# Approximate values from a learned model for possibly hypothetical materials (not calculations)

With ML-r2SCAN+rVV10, we obtain for CaMoO4(001) with a Cr(110) overlayer (remark: this method failed a lab check) an interfacial cleavage energy of 1.77 J/m^2.
With ML-HSE06, we obtain for Ni4Cd6P2O19 [#2] a clamped-ion dielectric permittivity ε(∞) of 4.30.
With ML-r2SCAN+rVV10, we obtain for amorphous Te74Nb22Ga4 oxide (remark: a learned potential made the glass) a ΔEf of -1.55 eV atom⁻¹.
Calculations on amorphous Te-Sb-La (24 at.% Sb and 3 at.% La, balance Te) with ML-r2SCAN with HSE06's shift (remark: a learned potential made the glass; this method failed a lab check) yield a predicted optical band gap (Tauc) of 0.58 eV.
Calculations on V(Ag)[0] in Sn2Ag2Ba3P4 [#11] (Ag-rich) with ML-r2SCAN+rVV10 yield a formation enthalpy of 0.47 eV.
With ML-HSE06 + SOC, we obtain for the ZnTe0.1875Se0.8125–MgS heterointerface, (001) orientation, at the in-plane lattice constant of GaAs (remark: this method failed a lab check) a conduction band offset of MgS with respect to ZnSe0.8125Te0.1875 of 0.52 eV.
Calculations on La vacancy (V(La)) diffusion in Rh4NiLa7 [#8] (path: the easiest) with ML-r2SCAN on a learned potential's paths yield a diffusion barrier of 0.63 eV.
With ML-r2SCAN, we obtain for NiBe on an Al2O3 substrate (remark: a learned potential made the glass) an ideal work of separation with unrelaxed surfaces of 2.26 J/m^2.
With ML-r2SCAN with HSE06's shift, we obtain for amorphous SiLaCaON (28.3 at.% Si, 7.2 at.% La, 4.4 at.% Ca, 37.3 at.% O and 22.9 at.% N) (remark: a learned potential made the glass; this method failed a lab check) a predicted optical band gap (Tauc) of 4.89 eV.
Calculations on Cs2YNpO6 [Fm-3m] with ML-r2SCAN yield a mh of 2.64 m_0.
Calculations on Rh2Sn3Sc6Ca15S30 [#31] with ML-r2SCAN yield a formation enthalpy of -2.00 eV atom⁻¹.
With ML-r2SCAN+rVV10 with HSE06 band edges, we obtain for Zn(i) in Zn3AsP [#11] (in the growth that favours it most) (remark: further charges may be stable) a defect formation energy E^f for a mid-gap Fermi level of 1.62 eV.
Calculations on the (010) surface of TiCdZr14C8N8 [Pm] with ML-r2SCAN yield a surface energy σ of 1.47 J/m^2.
Calculations on CoRh on amorphous HfO2 with ML-r2SCAN (remark: a learned potential made the glass; this method failed a lab check) yield a Φm,eff of 4.63 eV.
With ML-r2SCAN, we obtain for Pd15Ag3Cu2Sr10 [#194] a G-modulus of 30.1 GPa.
Calculations on amorphous SiZnBON (37.4 at.% Si, 2.1 at.% Zn, 2.1 at.% B, 15.2 at.% O and 43.2 at.% N) with ML-r2SCAN with HSE06's shift (remark: a learned potential made the glass; this method failed a lab check) yield a predicted optical band gap (Tauc) of 4.58 eV.
With ML-r2SCAN+rVV10, we obtain for the SrSiO3(10-1)/GdVO4(100) interface (remark: this method failed a lab check) a work of separation (WoS) of 1.07 J/m^2.
Calculations on amorphous Hf46Ti39Mg15 oxide with ML-r2SCAN+rVV10 (remark: a learned potential made the glass) yield a volumetric mass density of 6.66 g/cm^3.
Calculations on amorphous Se-Te-As (25 at.% Te and 8 at.% As, balance Se) with ML-r2SCAN+rVV10 (remark: a learned potential made the glass) yield an elastic modulus of 14.6 GPa.
With ML-r2SCAN, we obtain for Rh and K on each other's sites in K4RhO5 [I4] (charge: 0) a formation energy of a close antisite pair of 2.38 eV.
Calculations on PtO2 [#164] with ML-r2SCAN+rVV10 (remark: without LO-TO splitting) yield a highest optical phonon frequency at Γ of 592 cm⁻¹.
With ML-r2SCAN, we obtain for IrCrMgS4 [#3] a mh of 1.81 m_0.
With ML-r2SCAN with HSE06 band edges, we obtain for ZrIr3 on ZnO(000-1) (remark: this method failed a lab check) a Schottky barrier Φn of 0.19 eV.
Calculations on amorphous aluminum titanium magnesium oxide (Al0.52Ti0.29Mg0.19O1.55) with ML-r2SCAN (remark: a learned potential made the glass) yield an ε(0) of 13.2.